Estimated by a model fitted to DFT

| crystal | functional | remark | work of separation (WoS) [J m⁻²] |
|---|---|---|---|
| Fm-3m HfB12(100) on Fd-3m Ca2Ta2O7(100) | ML-predicted r2SCAN+rVV10 | this method failed a lab check: work of separation | 1.31 |
| Pm-3n Mo3Si(110) on R-3m AgInO2(01-12) | ML-predicted r2SCAN+rVV10 | this method failed a lab check: work of separation | 2.71 |
| KZnF₃ (110)/VFeSb (110) junction | ML-predicted r2SCAN+rVV10 | - | 1.34 |
| BiAlO₃ (112̄0)/BaSb₂O₆ (101̄2) junction | ML-predicted r2SCAN+rVV10 | - | 1.53 |
| Na₂S (111)/Ca₃Ti₂O₇ (100) junction | ML-predicted r2SCAN+rVV10 | - | 0.7 |
| CuS (0001)/P (010) junction | ML-predicted r2SCAN+rVV10 | this method failed a lab check: work of separation | 0.89 |
| ZrB₂ (101̄1)/Co₂MnSi (110) junction | ML-predicted r2SCAN+rVV10 | - | 3.7 |
| MnPt (110)/hexagonal La (0001) junction | ML-predicted r2SCAN+rVV10 | - | 3.07 |
| Ir (111)/LaPd₃ (111) junction | ML-predicted r2SCAN+rVV10 | - | 3.45 |
| BaNb₇O₉ (001)/PbZrO₃ (001) junction | ML-predicted r2SCAN+rVV10 | this method failed a lab check: work of separation | 2.57 |
| Pnma BaCeO3(010) on Fm-3m CaTe(100) | ML-predicted r2SCAN+rVV10 | - | 0.94 |
| TiAl (101)/BaSnF₆ (011̄2) junction | ML-predicted r2SCAN+rVV10 | this method failed a lab check: work of separation | 1.73 |